Surrogate-model predictions

According to ML-estimated r²SCAN+rVV10, P42/mnm TaO2(101) on R-3m Ba3As2O8(0001) (remark: this method failed a lab check: work of separation) has a work of separation of 0.51 J/m².
At the ML-estimated r²SCAN+rVV10 level, a Ni2Si(100)/Sr3SiO(010) junction (remark: this method failed a lab check: work of separation) shows a work of separation of 1.79 J/m².
According to ML-estimated r²SCAN+rVV10, a BaMoO3(100)/SrZn2P2(10-11) junction (remark: this method failed a lab check: work of separation) has a work of separation of 1.5 J/m².
At the ML-estimated r²SCAN+rVV10 level, P6/mmm LaZn5(10-10) on Fm-3m SrO(100) (remark: this method failed a lab check: work of separation) shows a work of separation of 0.92 J/m².
At the ML-estimated r²SCAN+rVV10 level, CuAu(101) on WSi2(001) (molybdenum disilicide structure) (remark: this method has passed no lab check, and failed one on pairs that react) shows a work of separation of 2.78 J/m².
At the ML-estimated r²SCAN+rVV10 level, R-3m Pt3Te4(0001) on P-3m1 Ag2F(10-10) shows a work of separation of 0.81 J/m².
According to ML-estimated r²SCAN+rVV10, a Nb3Te(111)/Y2C(0001) junction has a work of separation of 2.21 J/m².
At the ML-estimated r²SCAN+rVV10 level, a Nd2S3(101)/MgO(100) junction shows a work of separation of 0.47 J/m².
At the ML-estimated r²SCAN+rVV10 level, a CoSi(110)/Cu2SnTe3(121) junction shows a work of separation of 1.32 J/m².
At the ML-estimated r²SCAN+rVV10 level, the 4H-structured SiC(10−10)–Ir(111) interface (remark: this method failed its lab check) shows a work of separation of 3.53 J/m².
According to ML-estimated r²SCAN+rVV10, an InF3(10-14)/MgSiN2(010) junction has a work of separation of 2.6 J/m².
According to ML-estimated r²SCAN+rVV10, a NbRu(110)/Ra(110) junction has a work of separation of 1.81 J/m².
According to ML-estimated r²SCAN+rVV10, a TiRe(110)/NbRh3(100) junction has a work of separation of 5.25 J/m².
At the ML-estimated r²SCAN+rVV10 level, Pnma Na2S5(110) on F-43m InP(110) shows a work of separation of 0.48 J/m².
According to ML-estimated r²SCAN+rVV10, a Mo2GaC(0001)/NbAs(101) junction has a work of separation of 4.2 J/m².
According to ML-estimated r²SCAN+rVV10, a Rh(110)/Ba3P2O8(0001) junction (remark: this method failed a lab check: work of separation) has a work of separation of 0.79 J/m².
According to ML-estimated r²SCAN+rVV10, a WTe2(001)/cubic GaN(110) junction (remark: this method failed a lab check: work of separation) has a work of separation of 0.45 J/m².
At the ML-estimated r²SCAN+rVV10 level, a TiSi2(021) [Cmcm]/Ba2ZnSb2(110) junction (remark: this method failed a lab check: work of separation) shows a work of separation of 0.9 J/m².
According to ML-estimated r²SCAN+rVV10, a LaPt2(110)/V5Si3(110) junction has a work of separation of 3.5 J/m².
At the ML-estimated r²SCAN+rVV10 level, a Hf3Te2(001)/V3B2(100) junction shows a work of separation of 1.47 J/m².
At the ML-estimated r²SCAN+rVV10 level, a NdTe(100)/RbF(100) junction (remark: this method failed a lab check: work of separation) shows a work of separation of 0.31 J/m².
At the ML-estimated r²SCAN+rVV10 level, R-3m Sr3V2O8(01-12) on Pm-3m SrTiO3(100) shows a work of separation of 1.25 J/m².
At the ML-estimated r²SCAN+rVV10 level, a Pd4Se(100)/YCuO2(10-10) junction (remark: this method failed a lab check: work of separation) shows a work of separation of 1.4 J/m².
According to ML-estimated r²SCAN+rVV10, C2/m Ni3Sn4(001) on Fddd InOF(101) (remark: this method failed a lab check: work of separation) has a work of separation of 1.02 J/m².